# Output of a DFT surrogate for materials that may not exist (not first-principles results)

With ML-r2SCAN+rVV10, we obtain for La8NSe4S3 (#166) a bulk elastic modulus of 83 GPa.